Surrogate-model predictions

At the ML-predicted HSE06 level, Li_Ti–V_O in anatase TiO2 (space group I4_1/amd) shows a binding energy E_b for Fermi level at the host's own trapped hole's level (isolated defects minus complex) of 0.06 eV.
At the ML-HSE06 level, F_C–Sr_Si in 4H-SiC shows a binding energy E_b for F_C••• + Sr_Si′ ⇌ (F_C-Sr_Si)•• (isolated defects minus complex) of 3.99 eV.
According to ML-HSE06, Se on Si's site next to interstitial vanadium (V, which isn't a vacancy) in diamond cubic Si (space group Fd-3m) has a binding energy E_b for Se_Si× + vanadium_i× ⇌ (Se_Si-vanadium_i)× (isolated defects minus complex) of 1.23 eV.
At the estimated HSE06 level, Al on Ca's site next to Si on F's site in CaF2 (space group Fm-3m) (remark: shallow levels aren't counted) shows a trap level E_t − E_v (+6/+4) of 3.16 eV.
At the estimated HSE06 level, the C–vacancy pair moving on the O sublattice in α-quartz GeO2 (q = 0) shows a migration barrier of 3.14 eV.
According to ML-estimated HSE06, S_O–C_i in baddeleyite-type HfO2 has a binding energy E_b for S_O× + C_i× ⇌ (S_O-C_i)× (isolated defects minus complex) of 0.96 eV.
At the ML-estimated HSE06 level, N_O–O_i in wurtzite ZnO (space group P6_3mc) shows a binding energy E_b for neutral defects (isolated defects minus complex) of 0.58 eV.
According to ML-predicted HSE06, Cl_O–Fe_Al in α-Al2O3 (remark: shallow levels aren't counted) has a trap level E_t − E_v (+2/+1) of 0.74 eV.